Estimates for ideal, clean interfaces

the cubic Laves phase LuIr₂(100)/rutile-type IrO₂(100) interface was studied in estimated r2SCAN+rVV10, where its work of separation equals 4.51 J/m².
Within estimated r2SCAN+rVV10, the cubic ScAl₃(110)/tetragonal CuAu(001) interface is found to have a work of separation of 3.62 J/m².
Pm-3m ErMg(110) on Pm-3m RbCaF3(110) was studied in estimated r2SCAN+rVV10 (remark: this method failed a lab check: work of separation), where its work of separation equals 1.06 J/m².
Within estimated r2SCAN+rVV10, Ta-terminated Ta₂N(101̄1) with a Ce(111) overlayer (remark: this method has passed no lab check, and failed one on pairs that react) is found to have a work of separation of 3.76 J/m².
the tetragonal VNi₃(101)/cubic Li₂S(111) interface was studied in estimated r2SCAN+rVV10 (remark: this method failed a lab check: work of separation), where its work of separation equals 1.29 J/m².
Within estimated r2SCAN+rVV10, the tetragonal HgCdTe₂(100) [zincblende (110)]/cubic Cu₃TaSe₄(110) interface is found to have a work of separation of 0.53 J/m².
the α-W(110)/cubic MgAg(100) interface was studied in estimated r2SCAN+rVV10, where its work of separation equals 2.76 J/m².
Within estimated r2SCAN+rVV10, the D0a Cu₃Al(001)/hexagonal Hf(101̄0) interface is found to have a work of separation of 3.53 J/m².
Within estimated r2SCAN+rVV10, C2/m Nb6C5(11-1) on Pm-3m ThTe(111) is found to have a work of separation of 3.05 J/m².
P63mc AlN(10-10) on Cmc21 Si2N2O(010) was studied in estimated r2SCAN+rVV10, where its work of separation equals 4.34 J/m².
Within estimated r2SCAN+rVV10, the CaCu5-type YCo₅(101̄0)/delafossite PtCoO₂(112̄0) interface is found to have a work of separation of 3.2 J/m².
Fm-3m Pb(111) on P-3m1 PdTe2(0001) was studied in estimated r2SCAN+rVV10, where its work of separation equals 0.9 J/m².
the body-centered cubic Nb(111)/NaCl-type HoN(100) interface was studied in estimated r2SCAN+rVV10 (remark: this method failed a lab check: work of separation), where its work of separation equals 2.67 J/m².
LaB₆(111) with a Zn(0001) overlayer was studied in estimated r2SCAN+rVV10 (remark: this method has passed no lab check, and failed one on pairs that react), where its work of separation equals 1.14 J/m².
the face-centered cubic Pd(110)/cubic Pd₃Sn(110) interface was studied in estimated r2SCAN+rVV10, where its work of separation equals 4.08 J/m².
Within estimated r2SCAN+rVV10, the trigonal TiSe₂(0001)/cubic SrHg(111) interface is found to have a work of separation of 1.38 J/m².
Within estimated r2SCAN+rVV10, the hexagonal perovskite Ba₅Ta₄O₁₅(0001)/rhombohedral CrCl₃(0001) interface is found to have a work of separation of 0.33 J/m².
the cubic LaN(100)/rhombohedral BaSnF₆(101̄0) interface was studied in estimated r2SCAN+rVV10, where its work of separation equals 0.67 J/m².
the tetragonal TaO₂(110)/cubic ZnTe(110) interface was studied in estimated r2SCAN+rVV10 (remark: this method failed a lab check: work of separation), where its work of separation equals 0.55 J/m².
Within estimated r2SCAN+rVV10, the NaCl-type LaBi(100)/cubic Laves phase ZrW₂(111) interface is found to have a work of separation of 2.44 J/m².
Within estimated r2SCAN+rVV10, quartz-type GeO₂(0001) with a Cu(111) overlayer (remark: this method failed a lab check: a work of adhesion's change between two substrates) is found to have a work of separation of 0.37 J/m².
the orthorhombic Nb₂C(201)/NaCl-type TbAs(100) interface was studied in estimated r2SCAN+rVV10, where its work of separation equals 2.32 J/m².
Within estimated r2SCAN+rVV10, the tetragonal Nb₄N₅(100)/hexagonal Nb₃Se₄(112̄0) interface is found to have a work of separation of 1.2 J/m².
Within estimated r2SCAN+rVV10, WO₂(111) with a CuZn(110) overlayer (remark: this method has passed no lab check, and failed one on pairs that react) is found to have a work of separation of 1.49 J/m².
Within estimated r2SCAN+rVV10, the hexagonal TiSe(101̄0)/trigonal MgBr₂(0001) interface (remark: this method failed a lab check: work of separation) is found to have a work of separation of 0.18 J/m².
Within estimated r2SCAN+rVV10, the face-centered cubic Au(111)/trigonal CdAs₂O₆(101̄1) interface (remark: this method failed a lab check: work of separation) is found to have a work of separation of 0.57 J/m².
Within estimated r2SCAN+rVV10, the β-Ta₂N(112̄1̄)/orthorhombic YGe(111) interface is found to have a work of separation of 2.83 J/m².
Within estimated r2SCAN+rVV10, Pnma NiSi(001) on Pm-3n Mo3Ge(110) is found to have a work of separation of 4.64 J/m².
Within estimated r2SCAN+rVV10, the orthorhombic Pd₃S(001)/face-centered cubic Au(110) interface is found to have a work of separation of 2.66 J/m².
Within estimated r2SCAN+rVV10, F-43m InAs(110) on F-43m ScPdSb(110) is found to have a work of separation of 1.78 J/m².
Within estimated r2SCAN+rVV10, the cubic TlBr(110)/rhombohedral Sr₂NBr(101̄4) interface is found to have a work of separation of 0.66 J/m².
Within estimated r2SCAN+rVV10, the fluorite-type PtIn₂(110)/orthorhombic Pd₃S(001) interface is found to have a work of separation of 2.44 J/m².